Machine-learning estimates, not calculations

hexagonal NbB2(10-11)/hexagonal Co(10-11) stack / surrogate r²SCAN+rVV10 / work per unit area to separate the interface into two free surfaces 3.9 J/m²
Zn(0001)/CoSi(110) (FeSi type) / surrogate r²SCAN+rVV10 (remark: this method has passed no lab check, and failed one on pairs that react) / reversible work per unit area to separate the interface into two free surfaces 1.8 J/m²